Machine-learning estimates, not calculations

{"compound": "Dy2O3(110) (Ia-3) deposited on NaAlF4(010) (Cmcm)", "method": "estimated r2SCAN+rVV10", "interface separation energy [J m-2]": 1.42}
{"compound": "TaRu(101) (P4/mmm) deposited on Pd2Ge(11-21) (P-62m)", "method": "estimated r2SCAN+rVV10", "interface separation energy [J m-2]": 3.63}
{"compound": "Ni3N(0001) (P6_322) deposited on NaCl(110) (Fm-3m)", "method": "estimated r2SCAN+rVV10", "remark": "this method failed a lab check: work of separation", "interface separation energy [J m-2]": 0.72}
{"compound": "P63/mmc Ti2GaC(0001) on P4/nmm SnO(001)", "method": "estimated r2SCAN+rVV10", "remark": "this method failed a lab check: work of separation", "interface separation energy [J m-2]": 1.92}
{"compound": "MgAu(111) (Pm-3m) deposited on MgGeP2(110) (I-42d)", "method": "estimated r2SCAN+rVV10", "remark": "this method failed a lab check: work of separation", "interface separation energy [J m-2]": 1.38}
{"compound": "I41/amd Sn(100) on Pnma Ni3B(010)", "method": "estimated r2SCAN+rVV10", "interface separation energy [J m-2]": 3.51}
{"compound": "YSb(100) (Fm-3m) deposited on Pd3Te2(010) (Cmcm)", "method": "estimated r2SCAN+rVV10", "interface separation energy [J m-2]": 1.43}
{"compound": "MoP(0001) (P-6m2) deposited on BeO(10-10) (P6_3mc)", "method": "estimated r2SCAN+rVV10", "remark": "this method failed a lab check: work of separation", "interface separation energy [J m-2]": 1.53}